Machine-learning estimates, not calculations

Formula; Theory; Remark; Work of separation [J/m²]
Pm-3m NdHg(100) on Pa-3 FeS2(100); ML-predicted r2SCAN+rVV10; this method failed a lab check: work of separation; 3.7
tetragonal FePt(001)/marcasite-type CuSe2(101) interface; ML-predicted r2SCAN+rVV10; -; 3.3
orthorhombic Co2Si(101)/hexagonal Hf(0001) interface; ML-predicted r2SCAN+rVV10; -; 5.3
interface between Ag(111) and MoN(0001) (δ-MoN structure); ML-predicted r2SCAN+rVV10; this method has passed no lab check, and failed one on pairs that react; 1.8
interface between La(001) and ZrO2(001) (baddeleyite structure); ML-predicted r2SCAN+rVV10; this method failed a lab check: a work of adhesion's change between two substrates; 1.9
cubic ScAs(100)/tetragonal TmOI(001) interface; ML-predicted r2SCAN+rVV10; this method failed a lab check: work of separation; 0.5
orthorhombic InS(100)/orthorhombic GeSe(100) interface; ML-predicted r2SCAN+rVV10; -; 0.2
cubic Mo3Si(110)/bcc Nb(110) interface; ML-predicted r2SCAN+rVV10; -; 4.7
CsCl-type TbZn(110)/cubic CoO(100) interface; ML-predicted r2SCAN+rVV10; this method failed a lab check: work of separation; 1.9
P4/mbm Mo3B2(100) on P63/mmc Zr(10-11); ML-predicted r2SCAN+rVV10; -; 5.2
cubic CaSe(100)/PbFCl-type LaSF(101) interface; ML-predicted r2SCAN+rVV10; -; 0.9
FeB-type ZrGe(001)/tetragonal AlInP2(112) [zincblende (110)] interface; ML-predicted r2SCAN+rVV10; this method failed a lab check: work of separation; 1.3
Cmcm LaRh(001) on Pnma Ni2Si(001); ML-predicted r2SCAN+rVV10; -; 3.3
I-42d CuGaS2(101) on R-3m LiRhO2(0001); ML-predicted r2SCAN+rVV10; -; 0.4
R-3 ZnPdF6(01-12) on Cm ScAl3N4(010) [wurtzite (11-20)]; ML-predicted r2SCAN+rVV10; -; 3.6
cubic SrF2(110)/cubic antiperovskite Ca3PN(110) interface; ML-predicted r2SCAN+rVV10; -; 0.7
C2/m Pt3Si(10-1) on Fm-3m NaCl(110); ML-predicted r2SCAN+rVV10; this method failed a lab check: work of separation; 0.7
tetragonal Ir3Si(001)/ferroelectric orthorhombic HfO2(100) interface; ML-predicted r2SCAN+rVV10; this method failed a lab check: work of separation; 1.9
cubic Mo3Ge(100)/cubic TaIr3(100) interface; ML-predicted r2SCAN+rVV10; -; 4.8
P42/mnm RuO2(100) on Fd-3m NdPt2(110); ML-predicted r2SCAN+rVV10; -; 3.4
δ-NbN(100)/rock-salt ThSe(100) interface; ML-predicted r2SCAN+rVV10; -; 1.3
orthorhombic FeSe2(001)/α-BiNbO4(100) interface; ML-predicted r2SCAN+rVV10; -; 1.3
interface between Ca(001) and ZrSi(210) (FeB structure); ML-predicted r2SCAN+rVV10; this method has passed no lab check, and failed one on pairs that react; 1.7
cubic Nb3Pt(110)/hexagonal Ti(10-11) interface; ML-predicted r2SCAN+rVV10; -; 4.8